orthorhombic Hf8Sc4Ga3Co3(010) (Amm2) | ML-RPBE | OH adsorption energy (RPBE): -2.37 eV